Surrogate-model predictions

At the surrogate r2SCAN+rVV10 level, YScO3(110) (Pnma) covered by SrO(100) (Fm-3m) shows a work of separation of 0.8 J/m². At the surrogate r2SCAN+rVV10 level, CaF2(110) (Fm-3m) covered by HfMo2(110) (Fd-3m) (remark: this method failed a lab check: work of separation) shows a work of separation of 1.3 J/m². According to surrogate r2SCAN+rVV10, Bi4O7(010) (P-1) covered by As(0001) (R-3m) (remark: this method failed a lab check: work of separation) has a work of separation of 0.3 J/m². At the surrogate r2SCAN+rVV10 level, CuI(100) (F-43m) covered by Ag2F(10-10) (P-3m1) (remark: this method failed a lab check: work of separation) shows a work of separation of 0.7 J/m². At the surrogate r2SCAN+rVV10 level, ErMg(110) (Pm-3m) covered by ThGe(100) (Fm-3m) shows a work of separation of 2 J/m². According to surrogate r2SCAN+rVV10, InP(110) (F-43m) covered by In(001) (I4/mmm) (remark: this method failed a lab check: work of separation) has a work of separation of 0.9 J/m². According to surrogate r2SCAN+rVV10, FeAs2(010) (Pnnm) covered by Re(0001) (P63/mmc) (remark: this method failed a lab check: work of separation) has a work of separation of 2.6 J/m². According to surrogate r2SCAN+rVV10, Y(0001) on Ca-ended CaSnO3(010) (orthorhombic perovskite structure) (remark: this method failed a lab check: a work of adhesion's change between two substrates) has a work of separation of 1.8 J/m². At the surrogate r2SCAN+rVV10 level, Sn(100) on TiAl-ended Ti3AlN(111) (antiperovskite structure) (remark: this method has passed no lab check, and failed one on pairs that react) shows a work of separation of 2.6 J/m². At the surrogate r2SCAN+rVV10 level, P-3m1 PtSe2(0001) on P63/mmc Er(0001) shows a work of separation of 2.8 J/m². At the surrogate r2SCAN+rVV10 level, ZrSe3(001) (P21/m) covered by ScNiSb(110) (F-43m) shows a work of separation of 1.1 J/m². According to surrogate r2SCAN+rVV10, Pm-3n Nb3Sn(100) on P42/nmc ZrO2(001) (remark: this method failed a lab check: work of separation) has a work of separation of 2.1 J/m².